Task: estimate the ML-r2SCAN result for the neutral Na vacancy in Na5Ge4Zn4 [I4/m] (Na-rich chemical potentials).
Answer: energy of formation 1.10 eV

Task: estimate the ML-r2SCAN result for BiOF [Pbcm] (remark: without LO-TO splitting).
Answer: highest Γ-point phonon frequency 538 cm^-1

Q: What does ML-r2SCAN+rVV10 give for Mn5H12C15Br4O4 [P-4m2]?
A: The hole effective mass is 8.3 m_e.

Task: estimate the ML-r2SCAN result for amorphous SiO2/HfO2 with a mixed-oxide dipole layer (50% Rb, 50% Y) (remark: a learned potential made the glass; this method failed a lab check; the HfO2 is largely crystalline).
Answer: ΔVth -1.264 V

Task: estimate the ML-r2SCAN and r2SCAN+rVV10 result for Mg(AsF6)2 [P-1].
Answer: total (electronic + ionic) dielectric constant 4.21

Q: What does ML-r2SCAN+rVV10 with HSE06 band edges give for Pnnm RuAs2(010) on Fdd2 Ba3P4(010)?
A: The valence-band edge of RuAs2 above that of Ba3P4 is -0.44 eV.

Task: estimate the ML-HSEsol result for K5LiPb3Cl12 [P2/m].
Answer: estimated VBM–CBM gap 4.48 eV

Q: What does ML-r2SCAN+rVV10 give for U2OTe4Cl10 [R3]?
A: The CBM effective mass is 8.7 m_e.

Q: What does ML-r2SCAN with HSE06's shift give for amorphous Nb33Ta33Ti30Hf4 oxide (remark: a learned potential made the glass; this method failed a lab check)?
A: The estimated Tauc-plot optical bandgap is 4.21 eV.

Q: What does ML-r2SCAN give for the (10-18) LaMg2ZnP3 surface [P6_3/mmc]?
A: The surface energy γ is 0.75 J m⁻².

Q: What does ML-r2SCAN+rVV10 with HSE06 band edges give for cubic Ba3SnO(111) on top of hexagonal MoS2(0001) (remark: this method failed a lab check)?
A: The n-type SBH is 0.41 eV.

Q: What does ML-r2SCAN+rVV10 give for a film of cubic ScS(100) on fcc Cu(111), fit 2 (remark: this method failed a lab check)?
A: The work of separation is 1.62 J m⁻².

Q: What does ML-r2SCAN give for amorphous La0.86Mg0.08Hf0.06O1.49 (remark: a learned potential made the glass)?
A: The ε(0) is 26.1.

Q: What does ML-r2SCAN+rVV10 give for NaIrH2Cl8 [P1]?
A: The hole effective mass is 6.4 m_e.

Task: estimate the ML-r2SCAN result for a solid solution of chlorine in aluminum at a temperature of 550 K.
Answer: Gibbs free energy of grain boundary segregation -1.41 eV

Task: estimate the ML-r2SCAN+D4 result for Ir2O [P-3m1].
Answer: E_f -0.09 eV atom⁻¹

Task: estimate the ML-r2SCAN result for Mg11BeSnSi11As24 [P1].
Answer: B0 65 GPa

Q: What does ML-r2SCAN+rVV10 give for amorphous Hf15Sb28Ti57 (remark: a learned potential made the glass)?
A: The density is 7.05 g/cc.

Task: estimate the ML-r2SCAN+rVV10 with HSE06 band edges result for P21/m Ta2Se3(10-1) on Fm-3m SnTe(100) (remark: this method failed a lab check).
Answer: n-type SBH 0.51 eV

Task: estimate the ML-r2SCAN result for a dilute W solute in Cr [Im-3m].
Answer: impurity solution energy relative to its pure element 0.78 eV

Q: What does ML-r2SCAN give for GdSi on GaAs(110)?
A: The interfacial energy σ is -0.58 J m⁻².

Task: estimate the ML-r2SCAN+rVV10 result for the (11-23) SnSeS surface [P6_3mc].
Answer: surface energy γ 0.41 J m⁻²

Q: What does ML-r2SCAN give for the (11-20) FeCr8 surface [P-31m]?
A: The workfunction is 4.69 eV.

Task: estimate the ML-r2SCAN+rVV10 result for K2Nb(O2)F5 [Cmcm].
Answer: CBM effective mass 20.4 m_e

Q: What does ML-r2SCAN+rVV10 give for ML HfS2 on a Td-WTe2 electrode?
A: The work of separation without relaxation is 0.25 J m⁻².

Task: estimate the ML-r2SCAN+rVV10 with HSE06 band edges result for ML antimonene on a Tl(0001) electrode (remark: this method failed a lab check).
Answer: n-type SBH 0.55 eV

Task: estimate the ML-r2SCAN+rVV10 result for Ga7ScO12 [P-1].
Answer: shear modulus 77 GPa

Task: estimate the ML-r2SCAN+U and HSE06 result for Ti2SnO6 [C2/m].
Answer: electronic dielectric constant 4.98

Q: What does ML-r2SCAN+rVV10 give for ML ZrNCl on a ZrSiS electrode?
A: The work of separation without relaxation is 0.24 J m⁻².

Task: estimate the ML-HSE06 result for the (01-13) MnHPO3 surface [P3] (from the bulk band edges).
Answer: ionization energy 6.78 eV

Task: estimate the ML-HSE06 result for the neutral O vacancy in MgGeO3 [C2/c] (O-rich chemical potentials).
Answer: energy of formation 3.66 eV

Q: What does ML-r2SCAN+rVV10 give for NiSnSbP [I2_12_12_1] (remark: without LO-TO splitting)?
A: The highest Γ-point phonon frequency is 334 cm^-1.